Rough figures, taken from calculations and perturbed at random

monoclinic Ga₂O₃, (Zr(Ga) + Va(O)) complex
functional: approximate HSE06
remark: at or just beyond a band edge in HSE06
transition level above valence band (0/-1): 4.7 eV

diamond cubic Si (space group Fd3̄m), (As(Si) + Se(Si)) complex
functional: approximate HSE06
remark: at or just beyond a band edge in HSE06
transition level above valence band (+2/+1): 0.03 eV

monoclinic HfO2 (space group P21/c), S on O's site next to S on O's site
functional: approximate HSE06
remark: S_O–S_O(+6) may not be converged; the host may rearrange around S_O–S_O(+6); a level of S_O–S_O may be missing
transition level above valence band (+6/+4): 1.2 eV

wurtzite GaN, (As(N) + Va(N)) complex
functional: approximate HSE06
transition level above valence band (+3/+1): 0.73 eV

HfZrO4 (space group Pc), F on O's site next to a vacancy of O, an ordered alloy
functional: approximate HSE06
transition level above valence band (0/-3): 5.06 eV

θ-Al2O3 (space group C2/m), F on O's site next to Mg on Al's site
functional: approximate HSE06
transition level above valence band (0/-2): 6.75 eV